All values below are estimates from a machine-learned model of what the named method would give, not calculations or measurements. Some random noise has been added.

Estimated HSE06 binding energy (cost of moving the two defects far apart, all species neutral) for SiGe, ordered as zinc blende (the real alloy is random) with an interstitial Zr atom sitting right next to interstitial Nb: about 1.12 eV.
The estimated r2SCAN value of the work of separation (relaxed, with the impurity staying on whichever surface gives the lower energy) for MoC(10-10) (tungsten carbide structure) coated with RuAl(110), with a sheet density of 1.1e15 B atoms per cm² at the boundary (remark: not checked against measurements) is about 3.4 J/m².
For monolayer WS2 with the Cl adatom sitting right next to O at a site normally held by S, the estimated HSE06 pairing energy (isolated neutral defects minus neutral pair, positive if bound) is 0.9 eV.
At the estimated r2SCAN+rVV10 level, the interfacial work of separation (both surfaces relaxed, impurity retained by the one that binds it more strongly) for W(110)/RhSi(001) (FeSi structure) with 0.92 ML of H between film and substrate (remark: this method has passed no lab check, and failed one on pairs that react) is about 2.0 J/m2.
As for the nearest-neighbour configuration of a single Ga atom replacing Si and the O_i defect in SiGe (F-43m), the binding energy (cost of moving the two defects far apart, all species neutral) with estimated HSE06 comes out at about 1.2 eV.
Next is a substitutional Nb atom in the first coordination shell of one Mo atom in an interstitial position in Ge, where estimated HSE06 puts the neutral-state binding energy at about 1.8 eV.
Going by estimated HSE06, the cumulative binding energy for a vacancy whose nearest neighbours include one Sb and one Mg in Ge (remark: all defects neutral) should be about 3.3 eV.
